Approximate values from a learned model for known or invented materials (not first-principles results):

| crystal | space group | theory | estimated band gap [eV] |
|---|---|---|---|
| rhombohedral RbGe₇P₁₅ | R3m | ML-HSE06 hybrid DFT | 1.46 |
| hexagonal Sr₄Re₆O₁₉ | P6₃mc | ML-HSE06 hybrid DFT | 0.33 |